Machine-learning estimates, not calculations

Q: What does estimated HSE give for the $\mathrm{Si_{Hf}}$–$\mathrm{C_{i}}$ complex in monoclinic hafnia (space group P2$_1$/c, No. 14) (remark: shallow levels aren't counted)?
A: The transition level above valence band (+1/0) is 3.29 eV.

Task: estimate the estimated HSE result for the $\mathrm{Si_{Zr}}$–$\mathrm{Zn_{Zr}}$ complex in monoclinic zirconium dioxide (space group P2$_1$/c, No. 14) (remark: shallow levels aren't counted).
Answer: transition level above valence band (+2/+1) 0.26 eV

Task: estimate the ML-estimated HSE result for the $\mathrm{Fe_{Si}}$–$\mathrm{F_{i}}$ complex in alpha-quartz silica (space group P3$_2$21, No. 154) (remark: shallow levels aren't counted).
Answer: transition level above valence band (0/-1) 2.43 eV

Task: estimate the ML-HSE result for the Li interstitial complexed with the vanadium interstitial in beta-gallium(III) oxide (space group C2/m, No. 12) (remark: shallow levels aren't counted).
Answer: transition level above valence band (+2/+1) 3.58 eV

Task: estimate the estimated HSE result for the $\mathrm{W_{In}}$–$\mathrm{W_{In}}$ complex in IGZO (space group P2/m, No. 10) (compositionally ordered alloy) (remark: shallow levels aren't counted).
Answer: transition level above valence band (+4/+3) 2.08 eV

Task: estimate the estimated HSE result for the $\mathrm{Be_{C}}$–$\mathrm{Mg_{Si}}$ complex in 4H-silicon carbide (remark: shallow levels aren't counted).
Answer: transition level above valence band (-1/-2) 1.74 eV

Task: estimate the estimated HSE result for the $\mathrm{Mn_{Al}}$–$\mathrm{Nb_{Al}}$ complex in aluminum nitride (remark: shallow levels aren't counted).
Answer: transition level above valence band (+3/+2) 0.23 eV

Q: What does ML-HSE give for the $\mathrm{F_{O}}$–$\mathrm{Te_{O}}$ complex in θ-aluminum oxide (remark: shallow levels aren't counted)?
A: The transition level above valence band (+3/+2) is 1.03 eV.